According to ML-DFT-r2SCAN, Ba3Sc(BO3)3 (R-3) has a predicted least direct gap of 5.04 eV.
According to ML-DFT-r2SCAN, Al3TaO7 (C2221) has a largest harvesting figure of 1.70 GPa.
At the ML-DFT-r2SCAN level, orthorhombic Sr₇YTa₄Nb₂V₂O₂₄ (#35) shows a largest atomic moment of 1.87 μB.
According to ML-DFT-r2SCAN, orthorhombic ZnPdPt₂O₆ (#65) has a birefringence of 0.209.
According to ML-r2SCAN+rVV10 with HSE06 band edges, an InBi(102)/AcNbO₄(010) [Pnna] Schottky contact (remark: this method failed a lab check) has a hole barrier of 3.66 eV.
According to ML-DFT-HSE06, orthorhombic HfGe₂N₄ (#62) has a predicted least direct gap of 3.29 eV.
According to ML-r2SCAN+rVV10, Fe4La2O7 (P-1) has a predicted least direct gap with spin-orbit coupling of 0.90 eV.
At the ML-DFT-r2SCAN level, Cs2RbLuF6 (Fm-3m) shows a hole density of states mass of 33.0 m_e.
According to ML-r2SCAN+rVV10, orthorhombic Ca₅GeBi₂ (#62) (at a temperature of 300 K) has a median free path (heat carriers) of 20.6 nm.
At the ML-r2SCAN shifted to the HSE06 gap level, hexagonal Ca₅(AsO₄)₃Cl (#176) shows a refractive index at 589 nm (across c) of 1.76.
According to ML-DFT-r2SCAN, tetragonal La₂Rh₅Cu₂Sb (#127) has a resistivity times mean free path along worst axis of 25.6 ×10⁻¹⁶ Ω m².
According to ML-r2SCAN+U, the (01-12) facet of rhombohedral NiGeF₆ (#148) has a filled surface states above valence top of 0.267 eV.
According to ML-DFT-r2SCAN, orthorhombic ZrWSi (#70) has a cohesive energy with spin-orbit coupling of 6.54 eV/atom.
At the ML-DFT-r2SCAN level, tetragonal GdKC (#131) shows a largest atomic moment of 6.6 μB.
According to ML-r2SCAN+rVV10 with HSE06 band edges, P-421m BaS3(001) on Pnma Ca2Si(011) has a conduction offset (film less substrate) of 0.15 eV.
At the ML-r2SCAN shifted to the HSE06 gap level, monoclinic KInMo₂O₈ (#15) shows an efficiency of an ideal solar cell 0.5 μm thick by direct absorption of 0.0 %.